Machine-learning estimates, not calculations

the interface between Li(110) and ZnTiO3(10−14) was studied in estimated r²SCAN+rVV10 (remark: this method failed a lab check: a work of adhesion's change between two substrates), where its work of separation W_sep equals 1.9 J m-2.

Pmmn Ag3Sn(021) on I41/amd YSi2(101) was studied in estimated r²SCAN+rVV10, where its work of separation W_sep equals 1.8 J m-2.

SrNiF6(10-10) with a Pd2Si(10-10) overlayer was studied in estimated r²SCAN+rVV10 (remark: this method failed a lab check: work of separation), where its work of separation W_sep equals 2.6 J m-2.

Sr3SiO5(110) with an Ir(111) overlayer was studied in estimated r²SCAN+rVV10 (remark: this method failed a lab check: work of separation), where its work of separation W_sep equals 1.3 J m-2.

Within estimated r²SCAN+rVV10, Y2Si2O7(110) with a TaAs(103) overlayer (remark: this method failed a lab check: work of separation) is found to have a work of separation W_sep of 1.1 J m-2.

Cmc21 Zn2PN3(100) on P3121 GaPO4(10-10) was studied in estimated r²SCAN+rVV10, where its work of separation W_sep equals 0.7 J m-2.

LiBr(100) with a tetragonal BaTiO3(100) overlayer was studied in estimated r²SCAN+rVV10, where its work of separation W_sep equals 0.9 J m-2.

Within estimated r²SCAN+rVV10, B6O(0001) with a PtF4(010) overlayer is found to have a work of separation W_sep of 5.4 J m-2.